# Surrogate-model predictions for real and hypothetical materials (not first-principles results)

When the (102) surface of PdPtGe2 (Pmc21) is calculated with ML-DFT (r2SCAN), the γ_surf is 1.15 J/m^2. We ran ML-r2SCAN+rVV10 on the (010) surface of CaSnTe3 (P21/c) and found that its γ_surf is 0.32 J/m^2. When β-Al0.5Ga1.5O3/β-Al0.5In0.25Ga1.25O3 on β-Al0.25Ga1.75O3(−201) is calculated with an ML model of a dielectric-dependent hybrid + spin-orbit coupling (remark: this method failed a lab check), the ΔE_c (β-Al0.5In0.25Ga1.25O3 relative to β-Al0.5Ga1.5O3) is -0.09 eV. We ran ML-hybrid DFT (HSE06) on LiGaInPN4 (I-4) and found that its predicted bandgap is 3.42 eV. When amorphous silicon hafnium oxynitride (Hf/(Si+Hf) = 0.48, N/(N+O) = 0.27) is calculated with ML-r2SCAN+rVV10 (remark: a learned potential made the glass), the Young's modulus (Y) is 127 GPa. We ran ML-DFT (r2SCAN) on Mn5NbSb4Pd2Pt3 (P-4m2) and found that its bulk modulus B is 120 GPa. When CsTl2In3I6 (C2/m) is calculated with ML-hybrid DFT (HSE06), the ε_∞ is 5.49. We ran ML-DFT (r2SCAN) on Hf3Au2B4 (P-3m1) and found that its shear modulus is 95 GPa. We ran ML-DFT (r2SCAN) on the (101) surface plane of NiMnSi2 (P21/m) and found that its γ_surf is 1.72 J/m^2. We ran ML-DFT (r2SCAN) on amorphous SiO2/HfO2 with an oxide layer of 50% Ga and 50% In, at 10.9×10¹⁴ cations/cm² (remark: a learned potential made the glass; this method failed a lab check; the HfO2 is largely crystalline) and found that its threshold-voltage change (ΔV_TH) is -0.037 V. We ran ML-r2SCAN+rVV10 on the (100) surface plane of Zn2SnAs2Te (I-4m2) and found that its VBM depth below vacuum is 5.15 eV. When the point defect Cs_{C} in CsIn(CO3)2 (P2/m) (under the most favorable growth conditions for the defect) is calculated with ML-r2SCAN with HSE06 band edges (remark: further charges may be stable), the midgap formation energy is 4.47 eV. When a tetragonal silver tetrafluoroaurate (100)/orthorhombic barium titanate (100) heterostructure is calculated with ML-r2SCAN+rVV10 with HSE06 band edges, the ΔE_v (AgAuF4 relative to BaTiO3) is 0.08 eV. We ran ML-DFT (r2SCAN) on the (101) surface plane of barite-type rubidium perchlorate and found that its γ_surf is 0.17 J/m^2. We ran ML-r2SCAN+rVV10 with HSE06 band edges on monolayer h-BN on an iridium (111) electrode (remark: this method failed a lab check) and found that its Schottky barrier Φ_n is 3.76 eV. We ran ML-DFT (r2SCAN) on MgCoCuSi3As5 (I4mm) and found that its bulk modulus B is 88 GPa.